compound & space group & case & functional & remark & result \\
\hline
CdAl4As4Se & #11 & (210)-oriented surface, from the bulk band edges & ML-DFT (r2SCAN) & - & VBM depth below vacuum 5.6 eV \\
MgB2O4 & #97 & - & ML-DFT (r2SCAN) & - & hole effective mass 2.6 m0 \\
O6N4 & #136 & - & ML-hybrid DFT (HSE06) & - & heat of formation 0.0 eV atom⁻¹ \\
KNbB2O6 & #31 & Si atom occupying a B lattice site (SiB) & ML-DD-RSH-CAM & further charges may be stable & donor level (0/+) above Ev 5.3 eV \\